# Properties predicted by machine learning (not first-principles results)

Calculations on orthorhombic Fr4Re3Cl3O2 (space group Cmm2, No. 35) with ML-r2SCAN+rVV10 yield a distance to the next conduction band of 0.12 eV.
With ML-r2SCAN+rVV10, we obtain for monoclinic TlSnBr2F (space group P21/m, No. 11) a distance to the next conduction band of 0.30 eV.
With ML-r2SCAN+rVV10, we obtain for S16H12B2 (space group P21/c) a distance to the next conduction band of 0.01 eV.
With ML-r2SCAN+rVV10, we obtain for orthorhombic Rb2SbCl5 (space group P21212, No. 18) a distance to the next conduction band of 0.03 eV.
Calculations on tetragonal SrPbS2 (space group P4/nmm, No. 129) with ML-r2SCAN+rVV10 yield a distance to the next conduction band of 0.00 eV.
Calculations on triclinic SiGe2Br6Cl3F3 (space group P-1, No. 2) with ML-r2SCAN+rVV10 yield a distance to the next conduction band of 0.62 eV.
With ML-r2SCAN+rVV10, we obtain for BiB3Se6 (space group P21/m) a distance to the next conduction band of 0.11 eV.
With ML-DFT (r2SCAN), we obtain for Ge2TiO6 (space group Ibam) a distance to the next conduction band of 0.04 eV.
Calculations on triclinic AsIn3Se6 (space group P-1, No. 2) with ML-r2SCAN+rVV10 yield a distance to the next conduction band of 0.46 eV.
Calculations on monoclinic LaYScAlO6 (space group Pc, No. 7) with ML-DFT (r2SCAN) yield a distance to the next conduction band of 0.02 eV.
With ML-DFT (r2SCAN), we obtain for rhombohedral zinc cyanamide (space group R-3m, No. 166) a distance to the next conduction band of 2.44 eV.
With ML-r2SCAN+rVV10, we obtain for monoclinic Mg2HgCdS4 (space group Pc, No. 7) a distance to the next conduction band of 1.14 eV.